Task: estimate the ML-DFT (r2SCAN) result for Y8Ge2BiPd4Se9 [P3m1].
Answer: unscreened plasma frequency 2.1 eV

Task: estimate the ML-r2SCAN+rVV10 with HSE06 band edges result for CuZn(110) in contact with SrF2(111).
Answer: barrier height Φ_Bn 3.6 eV

Task: estimate the ML-DFT (r2SCAN) result for B2 C1 Co2 Tm1 [I4/mmm].
Answer: electrical resistivity at 300 K 26 uOhm cm

Task: estimate the ML-DFT (r2SCAN) result for MgRu4Pt2In [P4/mmm].
Answer: unscreened plasma frequency 4.2 eV

Q: What does ML-DFT (r2SCAN) give for a neutral Ge vacancy defect (Va_Ge) in Ga1 Ge2 S1 Se3 V1 [Fmm2] (Ge-rich conditions)?
A: The formation enthalpy is 0.6 eV.

Task: estimate the ML-DFT (r2SCAN) result for LaThSi3 [Cmcm].
Answer: estimated energy gap 0.0 eV

Task: estimate the ML-DFT (r2SCAN) result for Ca7 Cr1 N6 [Pbcn].
Answer: effective mass of electrons 3 m0

Task: estimate the ML-r2SCAN+U result for Ca1 Fe1 Nb1 O7 Zr1 [C2/c] (remark: without LO-TO splitting).
Answer: maximum zone-center phonon frequency (no LO-TO splitting) 800 cm^-1